| compound | space group | system | theory | remark | result |
|---|---|---|---|---|---|
| SrCaSi(101) (Pnma)/GaP(110) (F-43m) | - | - | ML-r²SCAN+rVV10 | this method failed a lab check | work of separation W_sep 1.35 J/m² |
| MgMnGeTe3 | Pmn2_1 | substitutional Er on the Mn site (Er_{Mn}) | ML-r²SCAN+rVV10 with HSE06 band edges | further charges may be stable; 4f levels left out | ε(0/+) − Ev 1.18 eV |
| I4/mcm CuAl2(211) on P63mc AlN(10-10) | - | - | ML-r²SCAN+rVV10 | this method failed a lab check | work of separation W_sep 2.14 J/m² |
| Ga0.875In0.125As/Ga0.5Al0.5As interface, coherently strained to (001)-oriented Si | - | - | ML-HSE06 with spin–orbit coupling | this method failed a lab check | valence band step from Al0.5Ga0.5As to In0.125Ga0.875As 0.35 eV |
| β-Ga2O3(-201) covered by Cu2Sb | - | - | ML-r2SCAN meta-GGA | - | specific interfacial energy 1.18 J/m² |
| N | Pnnm | Se at a substitutional site (Se_{N}) | ML-r²SCAN with HSE06 band edges | further charges may be stable | ε(0/+) − Ev 3.33 eV |
| non-crystalline FeCoBP (atomic ratio Fe:Co:B:P = 49:19:11:21) | - | - | ML-r2SCAN meta-GGA | a learned potential made the glass | density 7.07 g/cm3 |
| Nb4RuIr3 | R-3m | - | ML-r2SCAN meta-GGA | - | formation energy per atom -0.47 eV per atom |
| BaPdTe | I41md | Sb on Te's site, in the growth that favours it most | ML-r²SCAN+rVV10 with HSE06 band edges | further charges may be stable | midgap formation energy 0.45 eV |
| Ba2CaSc6O12 | R-3 | - | ML-r2SCAN meta-GGA | - | static k value 21.3 |
| SrNiF4 | Cmc2_1 | - | ML-r2SCAN meta-GGA | - | formation energy per atom -3.22 eV per atom |
| Ag2MnGeO4 | I-4 | (1 0 2)-oriented surface, from the bulk band edges | ML-r2SCAN meta-GGA | - | IP 5.56 eV |
| Ge(001) covered by LaSn3 | - | - | ML-r²SCAN with HSE06 band edges | this method failed a lab check | electron injection barrier 0.33 eV |
| BeGeAsP | I2_12_12_1 | As-site vacancy (V_{As}) | ML-HSE06 hybrid DFT | further charges may be stable | ε(−/0) − Ev 0.83 eV |
| Nb3N5 | Cmcm | (1 1 1)-oriented surface, from the bulk band edges | ML-HSE06 hybrid DFT | - | IP 6.21 eV |
| Fm-3m KCl(100) on P-3m1 CaMg2Bi2(0001) | - | - | ML-r²SCAN+rVV10 with HSE06 band edges | - | valence band step from CaMg2Bi2 to KCl -5.55 eV |
| SrReO3F3 | R3 | - | ML-r²SCAN+rVV10 | - | formation energy per atom -2.80 eV per atom |
| 4H-SiC(000-1) covered by YCu5 | - | - | ML-r²SCAN with HSE06 band edges | this method failed a lab check | electron injection barrier 1.94 eV |
| Ti2GaC(0001) (P6_3/mmc)/BaO(100) (Fm-3m) | - | - | ML-r²SCAN+rVV10 with HSE06 band edges | this method failed a lab check | electron injection barrier 0.06 eV |
| Na2BeSe2 | Pm | - | ML-r²SCAN+rVV10 | - | effective mass of holes 1.09 mₑ |
| AgZnInSe3 | Cc | - | ML-HSE06 hybrid DFT | - | predicted bandgap energy 1.16 eV |
| amorphous Al50Si50 oxynitride with 10% N | - | - | ML-r2SCAN meta-GGA | a learned potential made the glass | energy of formation (E_form) -2.78 eV per atom |
| Cs2BrH | P4/nmm | - | ML-HSE06 hybrid DFT | - | predicted bandgap energy 3.92 eV |
| Zr2ZnGe | P2_1/m | (1 0 0)-oriented surface | ML-r2SCAN meta-GGA | - | work function Φ 3.85 eV |
| Hg3SeS2 | Cc | Se antisite on the Hg site (Se_{Hg}) | ML-r²SCAN with HSE06 band edges | further charges may be stable | ε(0/+) − Ev 0.20 eV |
| AgCrHfSe4 | Imma | Se-site vacancy (V_{Se}), optimal growth conditions for forming the defect | ML-r²SCAN+rVV10 with HSE06 band edges | further charges may be stable | midgap formation energy 1.84 eV |
| InHg2AlTe4 | I-4 | - | ML-r2SCAN meta-GGA | - | electronic dielectric permittivity εel (r2SCAN meta-GGA) 11.1 |
| La3Pt2P4 | C2/m | - | ML-r2SCAN meta-GGA | - | bulk modulus K 109 GPa |
| Sr2RhO5 | P2_12_12_1 | (0 0 1)-oriented surface | ML-r2SCAN meta-GGA | - | specific surface energy 0.68 J/m² |
| ZnS(001) covered by TaB | - | - | ML-r²SCAN with HSE06 band edges | this method failed a lab check | electron injection barrier 1.08 eV |
| Ca10As3RuN6 | P2/m | - | ML-r2SCAN meta-GGA | - | bulk modulus K 66 GPa |
| glassy SnTeS (atomic ratio Sn:Te:S = 15:66:19) | - | - | ML-r²SCAN with HSE06's shift | a learned potential made the glass; this method failed a lab check | predicted optical band gap (Tauc) 0.42 eV |